Neither calculated nor measured, every value below is a machine-learned model's estimate of what the named method would find. Some random noise has been added.

Using surrogate r²SCAN, we find that the minimum segregation energy (interface minus semiconductor interior, at the most favourable site) for interstitial silver at the plane of contact between Zr5Ge3 and Si (111) (remark: an idealized interface) is -2.2 eV.
Here the bulk-to-interface segregation energy for tungsten at an interstitial site placed at the Ru2Si-on-SiGe (110) interface (remark: an idealized interface) is given by surrogate r²SCAN as -2.9 eV.
Going by surrogate r²SCAN, the bulk-to-interface segregation energy for the AgZn/Si (111) heterointerface hosting a single manganese interstitial (remark: an idealized interface) should be -1.29 eV.
The surrogate r²SCAN data give the interfacial dopant segregation energy for the a-Si0.9Ge0.1O2/Si (001) heterointerface hosting aluminum occupying one Si site (remark: an idealized interface; a learned potential made the glass) as about -1.09 eV.
For an extra hydrogen atom between lattice sites where ScNiGa2 meets Si (001) (remark: an idealized interface), surrogate r²SCAN gives the interfacial segregation energy (energy at the preferred interface site, taking the semiconductor interior as zero) as -1.28 eV.
If you need the segregation energy per atom (most stable interface position minus a position inside the semiconductor) for boron occupying one Ge site at the junction of Ta5Si3 and Ge (001) (remark: an idealized interface), surrogate r²SCAN gives about -1.2 eV.
Question: For boron at an interstitial site at the interface of Si (001) with an overlayer of Au3Cu (remark: an idealized interface), what is the bulk-to-interface segregation energy in surrogate r²SCAN? Answer: -2.1 eV.
